Estimates for ideal, clean interfaces

| Formula | Functional | Remark | Result |
|---|---|---|---|
| CsCl-type NdHg(111)/rutile ruthenium dioxide (110) stack | ML-predicted r2SCAN+rVV10 | - | work of separation per unit area 4.01 J m⁻² |
| molybdenum monoboride (112) covered by zinc(0001) | ML-predicted r2SCAN+rVV10 | this method has passed no lab check, and failed one on pairs that react | interface separation energy 2.42 J m⁻² |